## C(110) (Fd-3m) covered by BaSrTi2O6(100) (I4mm) [perovskite (110)]
ML-r2SCAN+rVV10 with HSE06 band edges results
VBM of the film relative to the substrate: -1.62 eV

## RbErS2(0001) (R-3m) covered by Bi2OS2(001) (P4/nmm)
ML-r2SCAN+rVV10 with HSE06 band edges results
remark: 4f levels left out
VBM of the film relative to the substrate: -1.21 eV

## BiNbO4(010) (Pnna) covered by SnSe2(0001) (P-3m1)
ML-r2SCAN+rVV10 with HSE06 band edges results
VBM of the film relative to the substrate: -0.20 eV

## CdTe(100) (F-43m) covered by PbS(100) (Fm-3m), coincidence cell 2
ML-r2SCAN+rVV10 with HSE06 band edges results
VBM of the film relative to the substrate: 0.19 eV

## ScTaO4(11-1) (P2/c) covered by CaO(100) (Fm-3m)
ML-r2SCAN+rVV10 with HSE06 band edges results
VBM of the film relative to the substrate: 1.10 eV

## Si2N2O(110) (Cmc2_1) covered by CaAl4O7(110) (C2/c)
ML-r2SCAN+rVV10 with HSE06 band edges results
VBM of the film relative to the substrate: -0.67 eV

## MoTe2(0001) (P6_3/mmc) covered by Mg2PN3(100) (Cmc2_1)
ML-r2SCAN+rVV10 with HSE06 band edges results
VBM of the film relative to the substrate: 0.15 eV

## Ba2ZnN2(110) (I4/mmm) covered by Ag3AsSe3(11-20) (R3c)
ML-r2SCAN+rVV10 with HSE06 band edges results
VBM of the film relative to the substrate: 0.25 eV

## Rb2PtC2(10-10) (P-3m1) covered by SnO(001) (P4/nmm)
ML-r2SCAN+rVV10 with HSE06 band edges results
VBM of the film relative to the substrate: -0.44 eV

## HgCdTe2(100) (P-4m2) [zincblende (110)] covered by AlAs(110) (F-43m), coincidence cell 3
ML-r2SCAN+rVV10 with HSE06 band edges results
VBM of the film relative to the substrate: -0.36 eV

## Hf2N2S(0001) (P-3m1) covered by GaN(10-10) (P6_3mc)
ML-r2SCAN+rVV10 with HSE06 band edges results
VBM of the film relative to the substrate: -0.88 eV

## Fm-3m RbH(110) on P-4m2 InGaP2(100) [zincblende (110)]
ML-r2SCAN+rVV10 with HSE06 band edges results
VBM of the film relative to the substrate: -1.93 eV

## TiCoSb(110) (F-43m) covered by Gd3Ga5O12(110) (Ia-3d), coincidence cell 2
ML-r2SCAN+rVV10 with HSE06 band edges results
remark: 4f levels left out
VBM of the film relative to the substrate: -3.29 eV

## Al2O3(01-12) (R-3c) covered by SnTe(110) (Fm-3m)
ML-r2SCAN+rVV10 with HSE06 band edges results
VBM of the film relative to the substrate: 4.25 eV

## Al2O3(100) (C2/m) covered by ZnGa2O4(110) (Fd-3m), coincidence cell 2
ML-r2SCAN+rVV10 with HSE06 band edges results
VBM of the film relative to the substrate: -0.87 eV

## SnSe2(0001) (P-3m1) covered by CdS(10-10) (P6_3mc)
ML-r2SCAN+rVV10 with HSE06 band edges results
VBM of the film relative to the substrate: 0.17 eV

## MoO3(100) (Pnma) covered by LiI(110) (Fm-3m)
ML-r2SCAN+rVV10 with HSE06 band edges results
VBM of the film relative to the substrate: 2.90 eV

## AlAs(100) (F-43m) covered by InVO4(001) (Cmcm)
ML-r2SCAN+rVV10 with HSE06 band edges results
VBM of the film relative to the substrate: -2.95 eV

## SrCN2(11-20) (R-3m) covered by BeO(10-10) (P6_3mc)
ML-r2SCAN+rVV10 with HSE06 band edges results
VBM of the film relative to the substrate: -2.28 eV

## Fm-3m ScN(100) on Pnnm PtO2(110)
ML-r2SCAN+rVV10 with HSE06 band edges results
VBM of the film relative to the substrate: 0.92 eV

## P2/c InNbO4(010) on P42/mnm MgH2(101), fit 3
ML-r2SCAN+rVV10 with HSE06 band edges results
VBM of the film relative to the substrate: -1.11 eV

## Fm-3m Xe(110) on F-43m BAs(110)
ML-r2SCAN+rVV10 with HSE06 band edges results
VBM of the film relative to the substrate: -2.73 eV

## TiO2(100) (P4_2/mnm) covered by Sr2NI(10-11) (R-3m)
ML-r2SCAN+rVV10 with HSE06 band edges results
VBM of the film relative to the substrate: 2.54 eV

## As2Te3(100) (C2/m) covered by NaF(100) (Fm-3m), coincidence cell 2
ML-r2SCAN+rVV10 with HSE06 band edges results
VBM of the film relative to the substrate: -3.75 eV